Estimates, from a fitted model

Each compound, then its ML-estimated T_m [K]
Cd(ClO3)2: 526
CeTi2: 1321
Ca(ReO4)2: 948
AgHg2I5: 544
Dy3Al5O12: 2236
CsMoP2S8: 892
LuSi3: 1389
MnAg2: 1247
K2CeF5: 1201
MgGa4: 572
Ag5TlO4: 999
YB3: 2908
CsAg2Br3: 623
CsHoNiSe3: 1493
Li2MgH4: 778
NdK3F6: 1278
La26Ru8In9: 1069
Li3EuCl6: 796
BeCu2F6 [P4_2/mnm]: 1004
BiFeBr6: 597
Mg3As: 1202
Ti1.84Zr0.16AlC0.408N0.392: 2150
Rb3BiP2I12: 587
TeBr4 [C2/c]: 454
Mn3Se20P6: 804
CaSe2 [Fd-3m]: 1345
Ba6Ru2In: 903
ordered Zr0.6Hf0.4C: 3685
CuI2: 649
Nb1.32Ge2.68: 1796
Mn4Nd3Ga4: 1349
NCl5: 221